Y₃TiFe₂Si₆ (space group Pmc2₁) was studied in ML-DFT (r2SCAN), where its energy width ΔE of the hyperbolic window equals 0.000 eV.
Cu6MgIn (space group P-6m2) was studied in ML-DFT (r2SCAN), where its energy width ΔE of the hyperbolic window equals 0.000 eV.
Nd₂Rh₃AgSb₄ (space group P-4m2) was studied in ML-DFT (r2SCAN), where its energy width ΔE of the hyperbolic window equals 0.000 eV.
Within ML-DFT (r2SCAN), SbNi₄Pd₄ (space group I4/mmm) is found to have an energy width ΔE of the hyperbolic window of 0.000 eV.
Mg2Ag8Cu (space group C2/m) was studied in ML-DFT (r2SCAN), where its energy width ΔE of the hyperbolic window equals 0.000 eV.
Within ML-DFT (r2SCAN), Cd₅Sb (space group Cmmm) is found to have an energy width ΔE of the hyperbolic window of 0.000 eV.
Mg₃Cu₈ (space group C2/m) was studied in ML-DFT (r2SCAN), where its energy width ΔE of the hyperbolic window equals 0.000 eV.
Rh₄AuLa₃ (space group Pmma) was studied in ML-DFT (r2SCAN), where its energy width ΔE of the hyperbolic window equals 0.000 eV.